{"compound": "melt-quenched amorphous Se₀.₈₆Si₀.₀₇Ag₀.₀₇", "method": "ML-DFT-r2SCAN", "remark": "a learned potential made the glass", "dielectric constant κ (static)": 12}